Q: What does ML-r2SCAN give for Y2CdS in Cmcm?
A: The electrical resistivity at 300 K is 55 μΩ·cm.

Task: estimate the ML-r2SCAN result for Lu₆BeS₃O₂ in P-42m.
Answer: electrical resistivity at 300 K 48 μΩ·cm

Q: What does ML-r2SCAN give for Nb2FeAl3 in P63/mmc?
A: The electrical resistivity at 300 K is 51 μΩ·cm.

Task: estimate the ML-r2SCAN result for Na₃MgAs in P4/nmm.
Answer: electrical resistivity at 300 K 19 μΩ·cm

Q: What does ML-PBEsol give for Zn₆Cd₂NiPt₁₀ in Fm-3m?
A: The electrical resistivity at 300 K is 9 μΩ·cm.

Task: estimate the ML-PBEsol result for ScMnC₂ in Amm2.
Answer: electrical resistivity at 300 K 64 μΩ·cm

Task: estimate the ML-r2SCAN result for Al₃Ge₄P₃Pd₆ in F-43m.
Answer: electrical resistivity at 300 K 44 μΩ·cm

Q: What does ML-PBEsol give for GdAgAs₃ in I4mm?
A: The electrical resistivity at 300 K is 26 μΩ·cm.